Estimates, from a fitted model

Columns: ML-estimated thermal conductivity [W/(m K)]; ML-estimated Debye temperature [kelvin]; ML-estimated enthalpy of formation [eV/atom]; ML-estimated melting point [kelvin]
Ba4Hf3S10 is 1.02 270 -2.12 1862
NH4H2VO4 (I-42d) is 1.62 380 -1.15 537
Sr5Sn2P6 is 1.46 290 -1.00 1476
CdBr is 1.11 140 -0.80 699
Zn0.87Be0.13Se is 4.78 280 -0.88 1621
MgBi2Se4 is 0.91 190 -0.61 1109
MnCr2Te4 is 1.63 190 -0.43 1203
Tl3PS3 is 0.451 120 -0.39 641
ClF is 1.77 170 -0.50 176
Pb0.88Sn0.12S is 0.95 200 -0.50 1170
Cd0.91Be0.09Te is 2.02 160 -0.49 1224
NbPS4 is 2.96 240 -0.68 993
Na7Ti2F15 is 1.82 390 -3.28 871
NaLu(WO4)2 is 2.85 320 -2.66 1523
ZnSc2S3.19Se0.81 is 2.90 340 -1.80 1702
tetragonal CaGd2CuO5 (P4/mbm) is 2.36 400 -3.03 2160